Surrogate-model predictions

compound & theory & remark & result \\
\hline
I-42m V3S(100) on Fm-3m BaS(100) & ML-predicted r2SCAN+rVV10 & this method failed a lab check: work of separation & ideal work of separation (W_sep) 1.5 J m⁻² \\
film of Ir(111) on body-centered cubic W(111) & ML-predicted r2SCAN+rVV10 & - & ideal work of separation (W_sep) 5.8 J m⁻² \\
film of Ru(0001) on Mo2GaC(10-10) & ML-predicted r2SCAN+rVV10 & - & ideal work of separation (W_sep) 2.9 J m⁻² \\
film of FePd(001) on Sr4As2O(001) & ML-predicted r2SCAN+rVV10 & this method failed a lab check: work of separation & ideal work of separation (W_sep) 1.7 J m⁻² \\
film of SrTiO3(110) on BaO2(001) & ML-predicted r2SCAN+rVV10 & - & ideal work of separation (W_sep) 0.6 J m⁻² \\
anti-rutile-structured Ti2N(111)/Zn(0001) interface & ML-predicted r2SCAN+rVV10 & this method has passed no lab check, and failed one on pairs that react & separation work 2 J m⁻² \\
P6222 CrSi2(10-10) on R-3m RbSmO2(10-14) & ML-predicted r2SCAN+rVV10 & - & ideal work of separation (W_sep) 1.5 J m⁻² \\
fluorite-structured BaF2(110)/Zr(0001) interface & ML-predicted r2SCAN+rVV10 & this method failed a lab check: a work of adhesion's change between two substrates & separation work 0.9 J m⁻² \\